Estimates, from a fitted model

compound | ML-estimated fusion temperature [K]
CeNi$_4$As$_{12}$: 1249
TiBi$_3$: 884
V$_{0.985}$Se$_{0.04}$S$_{1.96}$: 1265
monoclinic FeI$_3$ (iron(III) iodide) [P2$_1$/c, no. 14]: 597
CrIrGe: 1586
Er$_{26}$Ru$_8$Yb$_9$: 1211
Rh3Se2Cl2: 1039
DyH$_3$ (dysprosium trihydride): 1400
SiP3: 1070
Ge$_3$In: 636
LuSr$_4$Al$_8$: 1312
CaSn$_3$Pb$_3$Au: 670
CoTe$_3$: 1120
CsTcO$_4$ (cesium pertechnetate): 816
K$_3$ErBr$_6$: 968
HoSeI: 1641